Machine-learning estimates, not calculations

[surrogate HSE06] monoclinic hafnia, carbon–tungsten complex (CO–WHf): pair binding energy ((C_O–W_Hf)⁸⁺ from C_O⁶⁺ + W_Hf²⁺, energy released on pairing) = -2.31 eV